Estimated by a model fitted to DFT

Q: What does ML-predicted r2SCAN+rVV10 give for TaRu(101) on a Sr2Nb5O9(001) substrate?
A: The W_sep is 2.13 J/m2.